| compound | space group | case | functional | remark | result |
|---|---|---|---|---|---|
| Na3NpTi2Se6 | C2/m | - | ML-r2SCAN | - | predicted E_g 0.0 eV |
| KRbTlAgCl6 | I4_1/a | - | ML-r2SCAN+rVV10 | - | valence-band hole effective mass 1.2 m₀ |
| Cd9Te7Se2 | F-43m | - | ML-r2SCAN+rVV10 | - | predicted E_g 0.9 eV |
| a-In-Ga-Sn-O (cation ratio In:Ga:Sn = 70:15:15) | - | - | ML-r2SCAN+rVV10 | a learned potential made the glass | E-modulus 113 GPa |
| In2SnSe4 (indium tin selenide) | Fddd | - | ML-r2SCAN+rVV10 | - | modulus of rigidity (G) 15 GPa |
| junction between Ge0.875Sn0.125 and Al0.5Ga0.5As0.0625P0.9375 grown on AlAs0.5P0.5(110) | - | - | ML-HSE06 with spin–orbit coupling | this method failed a lab check | barrier height for holes going from the first layer to the second layer 1.7 eV |
| CaSn3Se4 (calcium tin selenide) | Pm | - | ML-r2SCAN+rVV10 | - | modulus of rigidity (G) 21 GPa |
| ordered In0.75Ga1.25O3 | Ia-3d | O vacancy (V_{O}) | ML-r2SCAN with HSE06 band edges | further charges may be stable | (+1/0) thermodynamic transition level above the valence band edge 3.1 eV |